HfSiF8 (space group Pnma)
functional: ML-r²SCAN+rVV10
shear elastic modulus: 40.5 GPa

orthorhombic NbRb<sub>13</sub>O<sub>7</sub>F<sub>4</sub> (space group Pbcm)
functional: ML-r2SCAN meta-GGA
remark: without LO-TO splitting
highest-frequency Γ mode without LO–TO splitting: 607 1/cm

trigonal Y-Ag-Bi compound Y<sub>5</sub>AgBi<sub>3</sub> (space group P-3)
functional: ML-r2SCAN meta-GGA
formation enthalpy: -0.80 eV atom⁻¹

cubic tantalum nitride TaN (space group Fm-3m)
functional: ML-r2SCAN meta-GGA
remark: without LO-TO splitting
highest-frequency Γ mode without LO–TO splitting: 392 1/cm